Machine-learning estimates, not calculations

tetragonal NbTe$_4$(110) covered by hexagonal YB$_2$(10$\bar{1}$1) by ML-predicted r²SCAN+rVV10 -> work of separation 1.73 J/m²
I4/mmm MoSi2(110) on Fd-3m HfMo2(111) by ML-predicted r²SCAN+rVV10 -> work of separation 4.86 J/m²
rhombohedral Pt$_3$Te$_4$(0001) covered by body-centered tetragonal In(101) by ML-predicted r²SCAN+rVV10 -> work of separation 0.67 J/m²
rhombohedral Ni$_3$S$_2$(10$\bar{1}$1) covered by cubic ZrRu(100) by ML-predicted r²SCAN+rVV10 -> work of separation 3.45 J/m²
Sn(100) deposited on SiO$_2$(101) (α-cristobalite structure) by ML-predicted r²SCAN+rVV10 (remark: this method failed a lab check: a work of adhesion's change between two substrates) -> work of separation 0.26 J/m²
rock-salt HoS(100) covered by cubic LaZn(110) by ML-predicted r²SCAN+rVV10 -> work of separation 1.36 J/m²
cubic La(111) covered by monoclinic NbTe$_2$(20$\bar{1}$) by ML-predicted r²SCAN+rVV10 -> work of separation 2.16 J/m²
cubic LaP(100) covered by hexagonal Y$_5$Ge$_3$(10$\bar{1}$0) by ML-predicted r²SCAN+rVV10 (remark: this method failed a lab check: work of separation) -> work of separation 1.7 J/m²
cubic Ti$_2$C(110) covered by tetragonal Mo$_3$B$_2$(110) by ML-predicted r²SCAN+rVV10 -> work of separation 6.32 J/m²
rhombohedral SnSb$_2$Te$_4$(0001) covered by hexagonal WS$_2$(0001) by ML-predicted r²SCAN+rVV10 -> work of separation 0.24 J/m²
hexagonal Zr(0001) covered by hexagonal ZrNi$_3$(10$\bar{1}$0) by ML-predicted r²SCAN+rVV10 -> work of separation 4.5 J/m²
In(101) deposited on TiC(001) (rock salt type) by ML-predicted r²SCAN+rVV10 (remark: this method has passed no lab check, and failed one on pairs that react) -> work of separation 1.45 J/m²